{"formula": "In0.875Ga0.125As0.8125Sb0.1875/GaAs0.75Sb0.25, pseudomorphic on GaSb(001)", "xc": "ML-HSE06 with spin–orbit coupling", "remark": "this method failed a lab check", "hole barrier from the first layer into the second [eV]": -0.3}
{"formula": "In0.3125Ga0.6875As/Hg0.125Mg0.875Se, pseudomorphic on GaAs(110)", "xc": "ML-HSE06 with spin–orbit coupling", "remark": "this method failed a lab check", "hole barrier from the first layer into the second [eV]": 1.4}
{"formula": "Al0.375Ga0.625N/In0.0625Al0.1875Ga0.75N, pseudomorphic on In0.1875Al0.8125N(10−10)", "xc": "ML-HSE06 with spin–orbit coupling", "remark": "this method failed a lab check", "hole barrier from the first layer into the second [eV]": -0.2}
{"formula": "Zn0.375Cd0.625S/ZnS0.6875Se0.125Te0.1875 on Si0.625Ge0.375(001)", "xc": "ML-HSE06 with spin–orbit coupling", "remark": "this method failed a lab check", "hole barrier from the first layer into the second [eV]": -0.7}
{"formula": "In0.6875Ga0.3125As0.5625Sb0.4375/In0.1875Al0.75Ga0.0625As0.4375Sb0.5625, pseudomorphic on AlAs0.375Sb0.625(001)", "xc": "ML-HSE06 with spin–orbit coupling", "remark": "this method failed a lab check", "hole barrier from the first layer into the second [eV]": 0.4}
{"formula": "AlSb/Al0.6875Ga0.3125Sb, pseudomorphic on In0.75Al0.25Sb(110)", "xc": "ML-HSE06 with spin–orbit coupling", "remark": "this method failed a lab check", "hole barrier from the first layer into the second [eV]": -0.2}
{"formula": "GaP0.75Sb0.25/Al0.25Ga0.75As0.9375P0.0625, pseudomorphic on In0.4375Al0.5625P(001)", "xc": "ML-HSE06 with spin–orbit coupling", "remark": "this method failed a lab check", "hole barrier from the first layer into the second [eV]": 0.2}
{"formula": "InAs0.125P0.875/In0.1875Al0.1875Ga0.625As, pseudomorphic on GaAs(001)", "xc": "ML-HSE06 with spin–orbit coupling", "remark": "this method failed a lab check", "hole barrier from the first layer into the second [eV]": -0.2}
{"formula": "Cd0.125Zn0.875O/Mg0.25Cd0.0625Zn0.6875O, pseudomorphic on Cd0.1875Zn0.8125O(0001)", "xc": "ML-HSE06 with spin–orbit coupling", "remark": "this method failed a lab check", "hole barrier from the first layer into the second [eV]": 0.2}
{"formula": "In0.25Al0.75As0.3125P0.6875/In0.3125Ga0.6875As0.1875P0.8125, pseudomorphic on GaP(001)", "xc": "ML-HSE06 with spin–orbit coupling", "remark": "this method failed a lab check", "hole barrier from the first layer into the second [eV]": -0.4}
{"formula": "In0.375Ga0.625As0.9375Sb0.0625/In0.8125Ga0.1875As, pseudomorphic on In0.375Al0.625As(110)", "xc": "ML-HSE06 with spin–orbit coupling", "remark": "this method failed a lab check", "hole barrier from the first layer into the second [eV]": -0.1}
{"formula": "InP0.8125Sb0.1875/Al0.875Ga0.125As on GaAs(001)", "xc": "ML-HSE06 with spin–orbit coupling", "remark": "this method failed a lab check", "hole barrier from the first layer into the second [eV]": 0.8}